Surrogate-model predictions for real and hypothetical materials (not simulated directly):

Calculations on B2Mn2O7 in Fd-3m with ML-r2SCAN+U yield a second-order elastic constant C44 of 147 GPa. Calculations on cubic YScPdPt in #216 with ML-DFT (r2SCAN) yield a second-order elastic constant C44 of 34 GPa. With ML-DFT (r2SCAN), we obtain for monoclinic BaYAgS₃ in #11 a second-order elastic constant C44 of 30 GPa. With ML-DFT (r2SCAN), we obtain for tetragonal LaPtAuGa₂ in #129 a second-order elastic constant C44 of 39 GPa. With ML-DFT (r2SCAN), we obtain for rhombohedral Sc₈P₃NSe₃ in #166 a second-order elastic constant C44 of 69 GPa. Calculations on monoclinic CaAl₂Cl₈ in #13 with ML-r2SCAN+rVV10 yield a second-order elastic constant C44 of 5 GPa. With ML-DFT (r2SCAN), we obtain for cubic Dy₃Ni₆Ge₂ in #229 a second-order elastic constant C44 of 83 GPa. With ML-DFT (r2SCAN), we obtain for rhombohedral Fe₂CoTe₆Ir₂ in #166 a second-order elastic constant C44 of 31 GPa. Calculations on tetragonal Ba₂CoTi₂O₇ in #113 with ML-r2SCAN+U yield a second-order elastic constant C44 of 36 GPa. Calculations on rhombohedral Ir₃Sn₄ in #166 with ML-DFT (r2SCAN) yield a second-order elastic constant C44 of 54 GPa. With ML-DFT (r2SCAN), we obtain for tetragonal Sc₄CuAg₃ in #123 a second-order elastic constant C44 of 48 GPa. Calculations on MnF4 in C2/m with ML-r2SCAN+U+rVV10 yield a second-order elastic constant C44 of 16 GPa.